These calculated values have been blurred a little, so none is exact

The 1NN complex of an empty C lattice site with Ga substituting for Si in 4H-SiC was studied in approximate HSE06, where its energy gain upon Ga_Si(-1) + v_C(0) → Ga_Si–v_C(-1) equals 0.65 eV.